Machine-learning estimates, not calculations

compound, symmetry, system, theory, remark, result
bixbyite In2O3, Ia-3, S on O's site next to Sc on In's site, ML-predicted HSE06, -, binding energy (positive if they attract) (between neutral defects) -0.05 eV
sapphire (Al2O3), -, K substituting for Al paired with C substituting for O at nearest-neighbour distance, ML-predicted HSE06, -, binding energy evaluated at mid-gap 1.57 eV
wurtzite AlN, -, nearest-neighbour pair of Ga on the N sublattice and the Co interstitial, surrogate HSE06, -, "complex binding energy, Ga_N(0) + Co_i(+1) → Ga_N–Co_i(+1) 1.12 eV"
monoclinic HfO2, P21/c, Li at an interstitial site and the W-on-Hf substitution side by side, ML-HSE06, shallow levels aren't counted, ε(+1/0) referenced to the valence band edge 4.51 eV
zinc-blende CdTe, -, interstitial Mn with a single C interstitial as its nearest neighbour, surrogate HSE06, -, binding energy of the complex formed via C_i(0) + Mn_i(0) → C_i–Mn_i(0) 0.69 eV
4H-SiC, -, substitutional Ag on the Si site immediately neighbouring N at an interstitial site, ML-HSE06, -, binding energy with the Fermi level at the conduction band's bottom -0.53 eV
alpha-quartz SiO2, -, complex of substitutional As on the O site and one Na atom in an interstitial position at nearest-neighbour separation, surrogate HSE06, shallow levels aren't counted, 0/-2 thermodynamic level (from VBM) 7.23 eV
zinc-blende GaAs, -, substitutional Mg on the Ga sublattice beside substitutional Ag on the Ga sublattice, surrogate HSE06, shallow levels aren't counted, thermodynamic 0/-1 level above the valence band 0.1 eV
beta-Ga2O3, C2/m, nearest-neighbor pair of interstitial Mn and Se on the O site, ML-estimated HSE06, -, defect-pair binding energy for Se_O(+2) + Mn_i(+3) → Se_O–Mn_i(+5) -1.21 eV
wurtzite ZnO, -, complex of La replacing a Zn atom and Si at an O site, ML-estimated HSE06, -, neutral complex dissociation energy 0.2 eV
wurtzite BeO, P63mc, nearest-neighbour configuration of the Be vacancy and the In-on-Be substitution, estimated HSE06, shallow levels aren't counted, ε(+1/0) above the valence band maximum 1.4 eV
Co, P63/mmc, "vacancy-assisted Ca on Co sites (with V_Co), hcp", estimated r2SCAN, -, diffusion barrier 1.3 eV